Surrogate-model predictions

- film of trigonal MgBe2N2(0001) on orthorhombic TlAgTe(001): estimated r2SCAN+rVV10 ideal work of separation 0.3 J/m2
- Mo(110) bonded to baddeleyite-type ZrO2(001): estimated r2SCAN+rVV10 (remark: this method failed a lab check: a work of adhesion's change between two substrates) ideal work of separation 2.2 J/m2